A fitted model's guesses for possibly hypothetical materials (not calculations).

Calculations on K9Nd2GaAs4S19 (space group I4/mmm, no. 139) with ML-r2SCAN+rVV10 (remark: 4f levels left out) yield an estimated band-gap energy of 1.99 eV.